# Learned estimates of DFT results for real and hypothetical materials

Li2Si2O5 (P21/c), (110) surface, from the bulk band edges
functional: ML-r2SCAN
ionization energy: 7.77 eV

Ca3As2O8 (R-3m), (0001) surface, from the bulk band edges
functional: ML-r2SCAN
ionization energy: 5.20 eV

Cu2CdGe3S8 (P1), (101) surface, from the bulk band edges
functional: ML-r2SCAN
ionization energy: 5.66 eV

Al2Se6Zn3(20-3) (C2), from the bulk band edges
functional: ML-r2SCAN
ionization energy: 6.18 eV

NaDyP4S12 (C2/c), (001) surface, from the bulk band edges
functional: ML-r2SCAN
remark: 4f levels left out
ionization energy: 6.55 eV

O3PbZr(110) (I4/m), from the bulk band edges
functional: ML-HSE06
ionization energy: 5.62 eV

As2Ba3K3P4(11-20) (P-62m), from the bulk band edges
functional: ML-r²SCAN+rVV10
ionization energy: 1.93 eV

CaO7S2(01-1) (P-1), from the bulk band edges
functional: ML-HSE06
ionization energy: 9.77 eV

BeGd2MoO10W(001) (P212121), from the bulk band edges
functional: ML-r2SCAN
ionization energy: 8.51 eV

O6Sc2SnTi(11-22) (P63/mcm), from the bulk band edges
functional: ML-r2SCAN
ionization energy: 5.18 eV

Ba4CuRe2O12 (C2/m), (100) surface, from the bulk band edges
functional: ML-HSE06
ionization energy: 6.25 eV

MnI2 (C2/m), (20-1) surface, from the bulk band edges
functional: ML-r²SCAN+rVV10
ionization energy: 6.21 eV